Crystal & Space group & Functional & Reflectivity at 633 nm [%] \\
\hline
monoclinic Mg2Ni3Pt4 & C2/m & ML-r2SCAN meta-GGA & 64.5 \\
hexagonal CsMo8 & P6/mmm & ML-r2SCAN meta-GGA & 55.0 \\
Mn4GaGe3 & R3 & ML-r2SCAN meta-GGA & 54.2 \\
triclinic PtAg2Au2 & P-1 & ML-r2SCAN meta-GGA & 61.2 \\
orthorhombic Y2IrPtCo4 & Amm2 & ML-r2SCAN meta-GGA & 58.5 \\
rhombohedral Ti2NbN & R-3m & ML-r2SCAN meta-GGA & 55.6 \\
cubic Sr2YPtO6 & Fm-3m & ML-r2SCAN meta-GGA & 10.2 \\
orthorhombic In5W4Mn & Cmmm & ML-r2SCAN meta-GGA & 57.4 \\
orthorhombic MgMn4 & Immm & ML-r2SCAN meta-GGA & 52.9 \\
tetragonal ScCuBAs & P4/nmm & ML-r2SCAN meta-GGA & 46.1 \\
Ca3Ag4Ga4 & Immm & ML-r2SCAN meta-GGA & 71.5 \\
tetragonal ScPrRuCu & P4mm & ML-r2SCAN meta-GGA & 54.6 \\
tetragonal BaAg4Se3 & P4/mmm & ML-r2SCAN+rVV10 & 27.3 \\
cubic LaZr3N & Pm-3m & ML-r2SCAN meta-GGA & 54.3 \\
tetragonal Ta5VMn4 & P4/mmm & ML-r2SCAN meta-GGA & 56.9 \\
orthorhombic LaY2Sc3Ir2Ni & Cmm2 & ML-r2SCAN meta-GGA & 51.1 \\
rhombohedral TiRu2O6 & R-3m & ML-r2SCAN meta-GGA & 29.4 \\
orthorhombic Ca2RuBi6 & Pmm2 & ML-r2SCAN meta-GGA & 60.6 \\
tetragonal Ru4TcIn5 & P4/mmm & ML-r2SCAN meta-GGA & 44.3 \\
orthorhombic La6IrAg5 & Cmmm & ML-r2SCAN meta-GGA & 48.8 \\
orthorhombic La5AgIr6 & Cmmm & ML-r2SCAN meta-GGA & 57.5 \\
orthorhombic Mg3Rh3Ga2 & Immm & ML-r2SCAN meta-GGA & 56.5 \\
cubic AuBaGa & F-43m & ML-r2SCAN meta-GGA & 60.1 \\
tetragonal AgPb4Te5 & I4/mmm & ML-r2SCAN+rVV10 & 56.8 \\
orthorhombic ScAs2 & Pnnm & ML-r2SCAN meta-GGA & 46.1 \\
tetragonal YScRu8 & I4mm & ML-r2SCAN meta-GGA & 68.0 \\
Sr2Ac2AlZnAu2 & Pmmm & ML-r2SCAN meta-GGA & 59.7 \\
monoclinic HfNbCo7Si4Ge4 & C2 & ML-r2SCAN meta-GGA & 48.1 \\
tetragonal FeGaPdZn & I-4m2 & ML-r2SCAN meta-GGA & 58.5 \\
tetragonal YZrMn6Al7Ga2 & I4mm & ML-r2SCAN meta-GGA & 53.7 \\
tetragonal Zr4ScTaZn2Ge3 & I-4m2 & ML-r2SCAN meta-GGA & 49.8 \\
SrY18Ag15Te6 & C2/m & ML-r2SCAN+rVV10 & 44.5 \\